Estimates, from a fitted model

# ML-estimated forbidden gap [eV]; ML-estimated shear modulus [GPa]; ML-estimated Young's modulus [GPa]
CeAg3S3 | 1.54 17.7 47
Cu2.05Mn0.833Ge0.147Sn0.99Se4 | 1.20 20.6 55
Ga5Zn4CsTe12 | 1.72 16.8 43
NiMgSiS4 | 1.91 33.2 90
CaSnSiS4 | 2.62 20.0 49
Li3Ta3Fe2O12 | 2.36 72 180
Fe2Cs2B2O7 | 2.54 21.9 58
Fddd AgBa2Ge3 | 0.29 27.4 68
GaSrLiF6 | 9.51 26.5 68
SnMgBaSe4 | 2.14 15.3 39
AgCoSe2 | 0.42 23.4 62
Sn0.27Ge0.73Se | 1.00 16.5 40
W0.9Ge0.1Se1.96Te0.02 | 1.38 32.0 79
PbNd3LiS6 | 2.07 31.4 78
Ag2EuGeSe4 | 1.76 15.2 39
CdCs2SiSe4 | 2.83 8.0 20